Rough figures, taken from calculations and perturbed at random.

With the approximate HSE06 functional, the binding energy (positive if they attract) (between neutral defects) for the As_{Si}-N_{i} associate in silicon-I works out to about 0.7 eV.
The predicted binding energy (positive if they attract) (between neutral defects) for F on O's site next to Sb on Ge's site in rutile GeO2 (P42/mnm), using approximate HSE06, is 0.0 eV.
[approximate HSE06] The binding energy (positive if they attract) (between neutral defects) for the Hf_{Y}-O_{i} associate in bixbyite yttrium oxide is about 2.69 eV.
The approximate HSE06 data give the binding energy (positive if they attract) (between neutral defects) for the C_{Al}-Ca_{Al} associate in alpha-alumina as 4.99 eV.
Applied to the Ti_{Hf}-V_{O} associate in HfSiO4 (hafnium silicate) (I41/amd, no. 141), approximate HSE06 gives the binding energy (positive if they attract) (between neutral defects) as about 0.4 eV.
For the F_{O}-H_{i} associate in bixbyite yttrium oxide, we find the approximate HSE06 binding energy (positive if they attract) (between neutral defects) to be 3.3 eV.
For the In_{Cd}-H_{i} associate in cubic cadmium telluride, the approximate HSE06 binding energy (positive if they attract) (between neutral defects) is 0.6 eV.
For the V_{O}-V_{O} associate in rutile germanium dioxide (P42/mnm, no. 136), approximate HSE06 gives the binding energy (positive if they attract) (between neutral defects) as about 1.34 eV.
Within the approximate HSE06 approximation, the binding energy (positive if they attract) (between neutral defects) for the F_{O}-O_{i} associate in ferroelectric orthorhombic hafnium oxide (remark: the host may rearrange around F_O–O_i(0)) takes the value 3.65 eV.
Our approximate HSE06 estimate of the binding energy (positive if they attract) (between neutral defects) for the B_{Be}-Li_{Be} associate in wurtzite beryllium oxide (P63mc, no. 186) is 7.92 eV.
Approximate HSE06 puts the binding energy (positive if they attract) (between neutral defects) for N on O's site next to Nb on Sn's site in rutile SnO2 (P42/mnm) at about 1.72 eV.
Q: What is the approximate HSE06 binding energy (positive if they attract) (between neutral defects) for the Cl_{C}-V_{Si} associate in 4H-silicon carbide (remark: v_Si can rearrange into a lower defect)? A: about 7.51 eV.
Here the binding energy (positive if they attract) (between neutral defects) for Ga on Ti's site next to Mg on Ti's site in rutile TiO2 (P42/mnm) (remark: sensitive to the host's soft mode; Ga_Ti–Mg_Ti(0) may not be converged) is given by approximate HSE06 as 0.12 eV.
Note on the Mg_{Hf}-Ti_{Hf} associate in o-hafnium oxide (Pca21, no. 29) (remark: the host may rearrange around Mg_Hf–Ti_Hf(0); the host may rearrange around Mg_Hf(0)): binding energy (positive if they attract) (between neutral defects) with approximate HSE06 is about 1.31 eV.
The entry for In on Si's site next to N on Si's site in diamond cubic Si (Fd-3m) records the approximate HSE06 binding energy (positive if they attract) (between neutral defects) as about 1.92 eV.
Entry for the C_{Ga}-V_{N} associate in hexagonal gallium nitride (remark: C_Ga–v_N can rearrange into a lower defect): approximate HSE06 binding energy (positive if they attract) (between neutral defects) = 1.96 eV.
Here the binding energy (positive if they attract) (between neutral defects) for the V_{In}-F_{i} associate in bixbyite indium oxide (remark: v_In–F_i(0) can rearrange into a lower defect; the host may rearrange around v_In–F_i(0); v_In–F_i can rearrange into a lower defect; F_i can rearrange into a lower defect) is given by approximate HSE06 as about 1.2 eV.
